formula	symmetry	theory	predicted electronic band gap [eV]
BaSrCu<sub>2</sub>S<sub>3</sub>	C2/c	ML-DFT-HSE06	2.22
Lu7Cd2RhS14	Imma	ML-DD-r2SCANH with spin-orbit coupling	2.15
YSc<sub>3</sub>Cu<sub>2</sub>Ag<sub>2</sub>O<sub>8</sub>	P-1	ML-G0W0 with spin-orbit coupling	3.05
K<sub>4</sub>ZrO<sub>5</sub>	I4	ML-DFT-HSE06	4.29
Rb16Pt7HfH16Cl64	C2/m	ML-DFT-HSE06	3.23
TlSrTeBr	R3m	ML-DFT-HSE06	2.78
Al<sub>2</sub>ZrO<sub>5</sub>	P-1	ML-DFT-HSE06	5.76
Co<sub>2</sub>XeBr<sub>4</sub>Cl<sub>2</sub>	Cmce	ML-DFT-HSE06	2.07
NaIn<sub>2</sub>Bi	I4/mmm	ML-HSE06+D3	0.00
AgReF<sub>6</sub>	R-3	ML-DFT-HSE06	1.48
MgIn<sub>2</sub>Si<sub>4</sub>C<sub>6</sub>	P-3m1	ML-DD-r2SCANH	2.03
Sr2ThF8	No. 139	ML-DFT-HSE06	9.22
CsMg<sub>5</sub>ZnAl<sub>5</sub>Te<sub>14</sub>	P1	ML-GW (G0W0 from r2SCAN)	3.54
BiAtBrCl<sub>2</sub>F<sub>2</sub>	P2<sub>1</sub>/c	ML-DFT-HSE06	2.37
SbI<sub>2</sub>F<sub>6</sub>	P-1	ML-DFT-HSE06	1.26
SnHf<sub>15</sub>S<sub>32</sub>	I-4	ML-DD-RSH-CAM with spin-orbit coupling	1.78